Machine-learning estimates for real and hypothetical materials (not calculations).

Compound & Theory & Remark & Total dielectric constant (electronic + ionic) \\
\hline
amorphous Sb38In7Te55 & ML-DFT-r2SCAN & a learned potential made the glass & 40.8 \\
amorphous tungsten zinc silicon gallium oxide (Zn/(W+Zn+Si+Ga) = 0.29, Si/(W+Zn+Si+Ga) = 0.21, Ga/(W+Zn+Si+Ga) = 0.19) & ML-DFT-r2SCAN & a learned potential made the glass & 8.7 \\
amorphous Sn55As36Zn9 oxide & ML-DFT-r2SCAN & a learned potential made the glass & 12.4 \\
amorphous Al52Zr31Y10Ti7 oxide & ML-DFT-r2SCAN & a learned potential made the glass & 15.2 \\